Surrogate-model predictions

formula & method & remark & work of separation W$_{sep}$ [J m⁻²] \\
\hline
film of Cu(111) on FeB-type ZrSi(111) & ML-estimated r2SCAN+rVV10 & this method has passed no lab check, and failed one on pairs that react & 2.83 \\
fcc Co(111) on top of rhombohedral Sb(0001) & ML-estimated r2SCAN+rVV10 & - & 1.68 \\
Fm-3m Al(111) on P63/mcm Nb5N6(10-10) & ML-estimated r2SCAN+rVV10 & - & 2.93 \\
cubic ZnSe(110) on top of tetragonal InGaP$_2$(112) [zincblende (110)] & ML-estimated r2SCAN+rVV10 & - & 1.43 \\
rhombohedral Bi(0001) on top of rhombohedral KLaTe$_2$(10$\bar{1}$1) & ML-estimated r2SCAN+rVV10 & this method failed a lab check: work of separation & 0.29 \\
hexagonal Pt$_2$B(0001) on top of tetragonal CuGaS$_2$(110) & ML-estimated r2SCAN+rVV10 & this method failed a lab check: work of separation & 1.58 \\
tetragonal CrO$_2$(100) on top of orthorhombic GeSe(100) & ML-estimated r2SCAN+rVV10 & this method failed a lab check: work of separation & 0.67 \\
cubic NiAl(110) on top of WC-type MoP(0001) & ML-estimated r2SCAN+rVV10 & - & 4.34 \\
hexagonal WN(10$\bar{1}$0) on top of tetragonal HfH$_2$(101) & ML-estimated r2SCAN+rVV10 & - & 2.52 \\
β-Mo$_2$N(001) on top of trigonal SrMg$_2$Sb$_2$(0001) & ML-estimated r2SCAN+rVV10 & this method failed a lab check: work of separation & 1.36 \\
hexagonal TaB$_2$(10$\bar{1}$2) on top of cubic ScSe(100) & ML-estimated r2SCAN+rVV10 & - & 2.04 \\
P63mc PbI2(0001) on P-421m BaTe3(101) & ML-estimated r2SCAN+rVV10 & - & 0.24 \\
rhombohedral GaBO$_3$(10$\bar{1}$1) on top of rhombohedral B(10$\bar{1}$1) & ML-estimated r2SCAN+rVV10 & - & 2.12 \\
tetragonal Sn(100) on top of trigonal Sc$_2$C(10$\bar{1}$0) & ML-estimated r2SCAN+rVV10 & - & 2.02 \\
hexagonal NbSi$_2$(10$\bar{1}$0) on top of cubic NbC(100) & ML-estimated r2SCAN+rVV10 & - & 2.4 \\
trigonal Co$_2$AlSi$_2$(0001) on top of hexagonal TaB$_2$(10$\bar{1}$2) & ML-estimated r2SCAN+rVV10 & - & 3.15 \\
C15 NdMg$_2$(110) on top of bcc K(110) & ML-estimated r2SCAN+rVV10 & - & 0.63 \\
cubic NaBr(110) on top of orthorhombic Sr$_3$P$_4$(100) & ML-estimated r2SCAN+rVV10 & - & 0.49 \\
MAX-phase V$_2$GaC(10$\bar{1}$0) on top of hexagonal Ti$_5$Si$_3$(10$\bar{1}$0) & ML-estimated r2SCAN+rVV10 & - & 3.18 \\
tetragonal CuAl$_2$(110) on top of monoclinic Nb$_2$O$_5$(100) & ML-estimated r2SCAN+rVV10 & this method failed a lab check: work of separation & 1.36 \\
cubic Fe$_3$O$_4$(110) on top of spinel ZnRh$_2$O$_4$(110) & ML-estimated r2SCAN+rVV10 & this method failed a lab check: work of separation & 2.54 \\
film of CuAu(101) on fluorite-type PbF$_2$(110) & ML-estimated r2SCAN+rVV10 & this method failed a lab check: a work of adhesion's change between two substrates & 0.49 \\
P63/mmc Er(0001) on P-3m1 TiS2(0001) & ML-estimated r2SCAN+rVV10 & this method failed a lab check: work of separation & 3.55 \\
Pm-3m PrMg(100) on F-43m GaAs(110) & ML-estimated r2SCAN+rVV10 & this method failed a lab check: work of separation & 2.11 \\